Estimates for ideal, clean interfaces

With estimated r2SCAN+rVV10, we obtain for the titanium hydride (101) [I4/mmm]/magnesium diboride (10$\bar{1}$1) [P6/mmm] interface a work of separation per unit area of 2.27 J/m^2.
Calculations on the tungsten monoboride (001) [I4$_{1}$/amd]/barium hexafluorotitanate (11$\bar{2}$0) [R$\bar{3}$m] interface with estimated r2SCAN+rVV10 (remark: this method failed a lab check: work of separation) yield a work of separation per unit area of 0.54 J/m^2.
With estimated r2SCAN+rVV10, we obtain for P42/mnm SnO2(110) on Pn-3m Ag2O(100) a work of separation per unit area of 1.16 J/m^2.
With estimated r2SCAN+rVV10, we obtain for the AuSn$_{4}$ (010) [Ccce]/sodium bromide (100) [Fm$\bar{3}$m] interface (remark: this method failed a lab check: work of separation) a work of separation per unit area of 0.28 J/m^2.